Machine-learning estimates, not calculations

The 1NN complex of Sb at a site normally held by Ge with an interstitial Ni atom in rutile GeO2 was studied in surrogate HSE06, where its energy released by the reaction Sb_Ge(+1) + Ni_i(+2) → Sb_Ge–Ni_i(+3) equals -0.93 eV. The N_i defect adjacent to the P_Al substitutional defect in θ-Al2O3 was studied in ML-predicted HSE06, where its reaction energy gain for P_Al(-2) + N_i(-1) → P_Al–N_i(-3) equals 0.05 eV.